Estimates from a network trained on simulations for materials that may not exist (not calculations)

Compound, Symmetry, Theory, Formation energy [eV per atom]
Cs2SmYS4, Pmma, ML-HSEsol, -2.1
Zn3Sb2As4, Fd-3m, ML-r2SCAN+rVV10, 0.0
Y4Mn3CuP4, C2/m, ML-r2SCAN, -1.1
Sr7Ga2Se9, P312, ML-r2SCAN+rVV10, -2.0
Cs9ZrPd3PbO9, R-3, ML-r2SCAN+rVV10, -1.5
Ta2ZrO7, C2, ML-r2SCAN+rVV10, -3.3
Pd5Te4, P3, ML-r2SCAN+rVV10, -0.3
YZrSn, I4/mmm, ML-r2SCAN+rVV10, -0.7
HfNb7Ge4, R3, ML-r2SCAN, -0.5
CaCdAlSiP, P3m1, ML-r2SCAN, -0.6
MgMoCeN3, Imm2, ML-r2SCAN, -1.1
Ni3In2Se2, R-3m, ML-r2SCAN, -0.3